Surrogate-model predictions

Substitutional Bi on the Si site and interstitial Fe on neighbouring sites in silicon was studied in ML-estimated HSE06 (remark: shallow levels aren't counted), where its +2/+1 charge-state transition energy above the VBM equals 0.33 eV.
Substitutional B on the Al site as a nearest neighbour of an interstitial F atom in alpha-Al2O3 [R-3c] was studied in ML-HSE06 (remark: shallow levels aren't counted), where its ε(-1/-3) − E_V equals 7.65 eV.
A nearest-neighbor pair of interstitial oxygen and a missing nitrogen atom in hexagonal GaN was studied in ML-predicted HSE06 (remark: shallow levels aren't counted), where its (+1/-1) level measured from the valence band maximum equals 2.08 eV.
Nickel at a hafnium site next to a Ni_i interstitial in polar orthorhombic HfO2 was studied in ML-predicted HSE06 (remark: shallow levels aren't counted), where its position of the 0/-1 level above the VBM equals 2.83 eV.